Surrogate-model predictions

Compound & Symmetry & Case & Method & Remark & Result \\
\hline
alpha-quartz SiO$_{2}$ & P3$_{2}$21 & $\mathrm{Li_{i}}$–$\mathrm{F_{O}}$ complex & ML-estimated HSE06 & - & binding energy E$_{b}$ ($\mathrm{F_{O}}$′ + $\mathrm{Li_{i}}$′ → ($\mathrm{F_{O}}$–$\mathrm{Li_{i}}$)′′, > 0 is attractive) -0.03 eV \\
zircon-type HfSiO$_{4}$ & I4$_{1}$/amd & $\mathrm{Sb_{i}}$ migration, neutral charge state & ML-r2SCAN & - & migration barrier 0.46 eV \\
β-Ga$_{2}$O$_{3}$ & C2/m & $\mathrm{W_{i}}$ migration, 2+ charge state & ML-predicted HSE06 & - & migration barrier 1.35 eV \\
SnO & P4/nmm & Sb migration by the interstitial mechanism, tetragonal, charge -1 & ML-estimated r2SCAN & - & migration barrier 0.89 eV \\
C & Fd-3m & As on C's site next to interstitial Co & ML-HSE06 & shallow levels aren't counted & donor ionization energy (+1/0) 2.4 eV \\
β-Si$_{3}$N$_{4}$ & - & $\mathrm{C_{i}}$–$\mathrm{O_{N}}$ complex & ML-estimated HSE06 & - & binding energy E$_{b}$ ($\mathrm{O_{N}}^{•}$ + $\mathrm{C_{i}}$′′ → ($\mathrm{O_{N}}$–$\mathrm{C_{i}}$)′, > 0 is attractive) 3.63 eV \\
rutile GeO2 & P42/mnm & F on O's site next to Nb on Ge's site & ML-estimated HSE06 & shallow levels aren't counted & E(+2/0) - E$_{VBM}$ 3.64 eV \\
diamond-cubic Ge & Fd-3m & interstitial N next to interstitial Ni & ML-HSE06 & shallow levels aren't counted & acceptor ionization energy (0/-1) 0.45 eV \\
ZnO & - & $\mathrm{Ti_{Zn}}$–$\mathrm{Sb_{Zn}}$ complex & ML-predicted HSE06 & shallow levels aren't counted & E$_{CBM}$ - E(+3/+2) 0.81 eV \\
wurtzite GaN & P63mc & Y on Ga's site next to interstitial K & ML-predicted HSE06 & - & binding energy E$_{b}$ ($\mathrm{Y_{Ga}}^{×}$ + $\mathrm{K_{i}}^{•}$ → ($\mathrm{Y_{Ga}}$–$\mathrm{K_{i}}$)$^{•}$, > 0 is attractive) 0.11 eV \\
bixbyite In$_{2}$O$_{3}$ & - & $\mathrm{Sn_{In}}$–$\mathrm{Nb_{In}}$ complex & estimated HSE06 & - & binding energy E$_{b}$ (E$_{F}$ at midgap, > 0 is attractive) -0.63 eV \\
zinc-blende ZnS & F-43m & Nb on Zn's site next to Ta on Zn's site & estimated HSE06 & - & binding energy E$_{b}$ (neutral pair from neutral constituents, > 0 is attractive) 0.65 eV \\
2H-WS$_{2}$ & - & $\mathrm{Cl_{i}}$–$\mathrm{B_{W}}$ complex & estimated HSE06 & - & binding energy E$_{b}$ ($\mathrm{B_{W}}$′′ + $\mathrm{Cl_{i}}^{•}$ → ($\mathrm{B_{W}}$–$\mathrm{Cl_{i}}$)′, > 0 is attractive) 2.14 eV \\
cubic Sc$_{2}$O$_{3}$ & Ia-3 & $\mathrm{V_{Sc}}$–$\mathrm{Mg_{Sc}}$ complex & ML-predicted HSE06 & shallow levels aren't counted & E$_{CBM}$ - E(0/-1) 4.22 eV \\
CaF2 & Fm-3m & As migration by the interstitial mechanism, fluorite-type, charge +3 & ML-predicted r2SCAN & - & migration barrier 1.95 eV \\
zircon-type ZrSiO$_{4}$ & - & $\mathrm{Y_{Zr}}$–$\mathrm{Be_{Zr}}$ complex & estimated HSE06 & shallow levels aren't counted & E(-1/-2) - E$_{VBM}$ 1.65 eV \\
hexagonal La$_{2}$O$_{3}$ & P-3m1 & $\mathrm{Br_{i}}$ migration, 1- charge state & ML-r2SCAN & - & migration barrier 0.98 eV \\
TaN & P-6m2 & Ge migration by the vacancy mechanism, WC-type, on N's site, paired with a vacancy of N & ML-r2SCAN & - & migration barrier 5.17 eV \\
AlN & - & $\mathrm{Y_{Al}}$–$\mathrm{Cl_{N}}$ complex & ML-HSE06 & - & binding energy E$_{b}$ ($\mathrm{Cl_{N}}^{•}$ + $\mathrm{Y_{Al}}^{×}$ → ($\mathrm{Cl_{N}}$–$\mathrm{Y_{Al}}$)$^{•}$, > 0 is attractive) 0.41 eV \\
ZnGaInO$_{4}$ & P2/m & $\mathrm{Sc_{Ga}}$–$\mathrm{Sb_{Zn}}$ complex, ordered alloy structure & estimated HSE06 & - & binding energy E$_{b}$ (E$_{F}$ at midgap, > 0 is attractive) 0.07 eV \\
diamond cubic Si & Fd-3m & Au on Si's site next to interstitial N & ML-predicted HSE06 & - & binding energy E$_{b}$ ($\mathrm{Au_{Si}}$′ + $\mathrm{N_{i}}^{×}$ → ($\mathrm{Au_{Si}}$–$\mathrm{N_{i}}$)′, > 0 is attractive) 1.41 eV \\
GaAs & - & $\mathrm{Fe_{i}}$–$\mathrm{Cu_{i}}$ complex & ML-estimated HSE06 & - & binding energy E$_{b}$ (E$_{F}$ at midgap, > 0 is attractive) 0.2 eV \\
GaP & F-43m & B migration by the vacancy mechanism, zinc-blende, on Ga's site, paired with a vacancy of Ga, charge -3 & estimated HSE06 & - & migration barrier 2.42 eV \\
Ag & Fm-3m & Cr migration by the vacancy mechanism, fcc, on Ag's site, paired with a vacancy of Ag & estimated r2SCAN & - & migration barrier 0.58 eV \\